Estimates, from a fitted model

For each compound: ML-estimated fundamental band gap [eV]; ML-estimated thermal conductivity κ [W/(m K)]
ZnLi2SnTe4 1.08 2.56
Tl2SeI6 1.22 0.433
CdCu2Se4Si 1.93 1.38
Na2Zn0.9Ba0.1Ge2Se6 2.37 0.79
SiNCl (P4/nmm) 6.19 12.4
Sm2SiB2O8 6.68 3.31
SnAlB0.3Y0.7O4 3.47 1.81
In0.1C0.9F 4.03 1.97